Machine-learning estimates, not calculations

With ML-predicted r2SCAN+rVV10, we obtain for P63/mmc Mg(0001) on P6/mmm NbAu2(10-11) a work of separation of 2.61 J/m².
With ML-predicted r2SCAN+rVV10, we obtain for IrAs₃ (110) [Im-3] covered by RbI (110) [Fm-3m] a work of separation of 0.55 J/m².
Calculations on BaSnF₆ (01-12) [R-3] covered by K (100) [Im-3m] with ML-predicted r2SCAN+rVV10 (remark: this method failed a lab check: work of separation) yield a work of separation of 0.84 J/m².
Calculations on CaO (100) [Fm-3m] covered by GdTaO₄ (001) [P2/c] with ML-predicted r2SCAN+rVV10 yield a work of separation of 1.01 J/m².
With ML-predicted r2SCAN+rVV10, we obtain for RuGa₂ (111) [Fddd] covered by SnO₂ (100) [P4₂/mnm] a work of separation of 1.47 J/m².
Calculations on I41/amd YSi2(101) on P4/mmm MnPt(110) with ML-predicted r2SCAN+rVV10 yield a work of separation of 3.08 J/m².
Calculations on Fm-3m Pd(110) on P63mc CdBr2(0001) [4H polytype] with ML-predicted r2SCAN+rVV10 (remark: this method failed a lab check: work of separation) yield a work of separation of 0.69 J/m².
Calculations on Ru (10-11) [P6₃/mmc] covered by CuAu₃ (111) [Pm-3m] with ML-predicted r2SCAN+rVV10 yield a work of separation of 3.56 J/m².